Surrogate-model predictions

## F-43m BN (110) grown on I4/mmm Sr2ZnN2 (110)
estimated r2SCAN+rVV10 results
work of separation: 0.66 J m-2

## scheelite-structured PbWO4 (101) covered by Al (001)
estimated r2SCAN+rVV10 results
remark: this method failed a lab check: a work of adhesion's change between two substrates
work of separation: 0.7 J m-2

## R-3m PtCoO2 (0001) grown on F-43m AlSb (111)B
estimated r2SCAN+rVV10 results
remark: this method failed a lab check: work of separation
work of separation: 4.63 J m-2

## P-62m Pd2Si (10-10) grown on R-3m Bi2Se3 (0001)
estimated r2SCAN+rVV10 results
remark: this method failed a lab check: work of separation
work of separation: 0.82 J m-2

## I4/mmm Y2BiO2(101) on R-3m CdCl2(0001)
estimated r2SCAN+rVV10 results
remark: this method failed a lab check: work of separation
work of separation: 0.48 J m-2

## Cmcm Pd3S(001) on I41/amd HfSiO4(101)
estimated r2SCAN+rVV10 results
remark: this method failed a lab check: work of separation
work of separation: 1.32 J m-2

## Fm-3m K2O (111) grown on R3m BaTiO3 (11-20)
estimated r2SCAN+rVV10 results
work of separation: 0.38 J m-2

## Pm-3m HfRu (110) grown on I4_1/amd Mo2N (100)
estimated r2SCAN+rVV10 results
work of separation: 3.83 J m-2